ML-DFT-r2SCAN predicts that intermetallic KPd2Ni (#59) has a density of 5.91 g/cm³.
ML-r2SCAN+rVV10 predicts that Fm-3m Co2FeAl(100) on Fm-3m Cu(100), fit 4 has a contact potential of -0.38 eV.
ML-r2SCAN+rVV10 gives C5H6N2O5 (#2) an estimated least direct gap of 2.75 eV.
ML-r2SCAN+SOC gives Br11GeTc3 (#111) a valence spin splitting coefficient α of 0.0880 eV Å.